Estimates from a network trained on simulations for possibly hypothetical materials

lanthanum oxyselenide (P-3m1), bromine on the selenium site; ML-hybrid DFT (HSE06) (remark: further charges may be stable); donor level (0/+) above Ev: 3.25 eV
Cu3PSe2S2 (C2), fluorine on the sulfur site; ML-r2SCAN+rVV10 with HSE06 band edges (remark: further charges may be stable); donor level (0/+) above Ev: 0.59 eV
cubic perovskite strontium metasilicate, carbon on the oxygen site; ML-DD-RSH-CAM (remark: further charges may be stable); donor level (0/+) above Ev: 3.44 eV
NaAgAl2S4 (Pc), calcium on the sodium site; ML-hybrid DFT (HSE06) (remark: further charges may be stable); donor level (0/+) above Ev: 3.59 eV